Rough figures, taken from calculations and perturbed at random

## 4H-SiC, one O atom in place of a host C atom with O occupying one C site as its nearest neighbour
approximate HSE06 results
remark: O_C–O_C(+4) may not be converged
thermodynamic charge transition level (+4/+2) from the valence band: 0.83 eV

## low quartz (SiO2), As_Si-F_O pair
approximate HSE06 results
transition level above valence band (0/-2): 6.79 eV

## bixbyite In2O3, He_i in charge state 0
approximate r2SCAN results
activation energy for migration (in all three dimensions): 0.97 eV

## alpha-Al2O3, Ti_Al substitution beside Mg substituting for Al
approximate HSE06 results
complex binding energy with E_F at the conduction band's bottom: -0.76 eV

## polar orthorhombic HfO2, complex of a vacant Hf site and the O vacancy
approximate HSE06 results
remark: v_Hf–v_O(-4) may not be converged
ε(-3/-4) above the valence band maximum: 4.74 eV

## germanium, Bi substituting Ge and migrating via a Ge vacancy [-2], unpaired electrons: 1
approximate HSE06 results
remark: At the lowest form or the saddle a carrier is only weakly bound, and spreads over much of the supercell; The program warned of excitonic_instability at the lowest form or on the highest hop, so an electronic state may not be the lowest
migration energy (in all three dimensions): 1.22 eV

## bulk 2H-WS2, vacant S site and N on the S sublattice side by side
approximate HSE06 results
reaction energy gain for N_S(0) + v_S(0) + h⁺ → N_S–v_S(+1): 0.56 eV

## zircon-type HfSiO4, complex of B at a Si site and a missing O atom
approximate HSE06 results
remark: B_Si–v_O(-4) has rearranged away from the named sites; some electrons of B_Si–v_O(-4) may be the host's own; B_Si–v_O(-4) may not be converged
transition level for -1/-4 relative to the VBM: 6.51 eV

## Hf0.5Zr0.5O2 in hafnia's polar orthorhombic form, with Hf and Zr in alternate (001) planes, titanium on the hafnium site beside gallium replacing a hafnium atom
approximate HSE06 results
remark: some electrons of Ga_Hf–Ti_Hf(-4) may be the host's own; the host may rearrange around Ga_Hf–Ti_Hf(-4)
ε(-3/-4) referenced to the valence band edge: 5.08 eV

## wurtzite AlN, Y at an Al site beside substitutional O on the N sublattice
approximate HSE06 results
binding energy (positive if they attract) (between neutral defects): 0.63 eV

## silicon, nearest-neighbor pair of S replacing a Si atom and Au in place of one Si atom
approximate HSE06 results
0/-1 thermodynamic level (from VBM): 1.11 eV

## beta-Si3N4, Al_Si-Hf_Si pair
approximate HSE06 results
depth of the 0/-1 level below the CBM: 4.92 eV

## bulk hexagonal BN, Si on interstitial sites in the +2 charge state
approximate r2SCAN results
rate-limiting migration barrier (within the (0 0 1) plane): 0.21 eV

## wurtzite GaN, one F atom in place of a host N atom as a nearest neighbour of one F atom in place of a host N atom
approximate HSE06 results
binding energy for F_N(0) + F_N(+2) → F_N–F_N(+2): 1.29 eV

## Sc2O3 (Ia-3), Ni migration by the interstitial mechanism, bixbyite, charge +2, unpaired electrons: 2
approximate r2SCAN results
activation energy for migration (in all three dimensions): 1.48 eV

## C (Fd-3m), vacancy of C next to interstitial H
approximate HSE06 results
remark: v_C–H_i(-3) may not be converged
transition level above valence band (-2/-3): 5.19 eV